Machine-learning estimates, not calculations

tetragonal ZrS(001)/hexagonal BN(0001) interface by ML-predicted r²SCAN+rVV10 (remark: this method failed a lab check: work of separation) → ideal work of separation 0.4 J m-2
face-centered cubic Th(111)/orthorhombic Sr2Si(100) interface by ML-predicted r²SCAN+rVV10 (remark: this method failed a lab check: work of separation) → ideal work of separation 1.02 J m-2
cubic BaSnO3(100)/rhombohedral KTbS2(10-14) interface by ML-predicted r²SCAN+rVV10 → ideal work of separation 1.8 J m-2
Pd(001) on BaWO4(001) (scheelite structure) by ML-predicted r²SCAN+rVV10 (remark: this method failed a lab check: a work of adhesion's change between two substrates) → ideal work of separation 0.77 J m-2
NaCl-type GdSb(100)/tetragonal NbAs(001) interface by ML-predicted r²SCAN+rVV10 → ideal work of separation 2.64 J m-2
body-centered cubic Ta(110)/hexagonal Hf2S(0001) interface by ML-predicted r²SCAN+rVV10 → ideal work of separation 4.17 J m-2
tetragonal NiF2(100)/zircon-type HfSiO4(110) interface by ML-predicted r²SCAN+rVV10 → ideal work of separation 1.97 J m-2
interface between Ga(010) and RuB2(210) by ML-predicted r²SCAN+rVV10 (remark: this method has passed no lab check, and failed one on pairs that react) → ideal work of separation 2.4 J m-2
interface between Be(0001) and CaTiO3(001) by ML-predicted r²SCAN+rVV10 (remark: this method failed a lab check: a work of adhesion's change between two substrates) → ideal work of separation 1.07 J m-2
Cmme Pb2OClF(010) on I4/mcm SrS2(112) by ML-predicted r²SCAN+rVV10 → ideal work of separation 0.61 J m-2
inverse perovskite Ti3InN(100)/cubic ZnTe(110) interface by ML-predicted r²SCAN+rVV10 (remark: this method failed a lab check: work of separation) → ideal work of separation 1.5 J m-2
rhombohedral MgTiO3(01-12)/cubic Si(110) interface by ML-predicted r²SCAN+rVV10 → ideal work of separation 1.59 J m-2
Fm-3m Pd(110) on P-6m2 TaN(10-10) by ML-predicted r²SCAN+rVV10 → ideal work of separation 2.66 J m-2
monoclinic ZrTe3(001)/D03-ordered Fe3Al(100) interface by ML-predicted r²SCAN+rVV10 → ideal work of separation 2 J m-2
hexagonal Ti2GaC(0001)/β-Zr2N2S(0001) interface by ML-predicted r²SCAN+rVV10 (remark: this method failed a lab check: work of separation) → ideal work of separation 3.74 J m-2
β-Co(100)/orthorhombic CaSnO3(010) interface by ML-predicted r²SCAN+rVV10 (remark: this method failed a lab check: work of separation) → ideal work of separation 2.25 J m-2
tetragonal Ba2ZnN2(110)/cubic Ge(100) interface by ML-predicted r²SCAN+rVV10 → ideal work of separation 1.25 J m-2
hexagonal Tb(10-11)/trigonal BaMg2Bi2(0001) interface by ML-predicted r²SCAN+rVV10 (remark: this method failed a lab check: work of separation) → ideal work of separation 1.56 J m-2
cubic SrTl(100)/tetragonal CdSnAs2(100) interface by ML-predicted r²SCAN+rVV10 (remark: this method failed a lab check: work of separation) → ideal work of separation 1.39 J m-2
hexagonal Ti2InN(0001)/antifluorite K2Te(111) interface by ML-predicted r²SCAN+rVV10 (remark: this method failed a lab check: work of separation) → ideal work of separation 0.67 J m-2
Fd-3m TiW(110) [bcc (110)] on P4/nmm HfSiS(001) by ML-predicted r²SCAN+rVV10 → ideal work of separation 2.55 J m-2
monoclinic Pd5B2(100)/rhombohedral HgIn(11-20) interface by ML-predicted r²SCAN+rVV10 → ideal work of separation 2.56 J m-2
hexagonal AlB2(10-11)/bcc Cr(110) interface by ML-predicted r²SCAN+rVV10 → ideal work of separation 4.43 J m-2
cubic CoAl(100)/orthorhombic IrGe(011) interface by ML-predicted r²SCAN+rVV10 → ideal work of separation 4.14 J m-2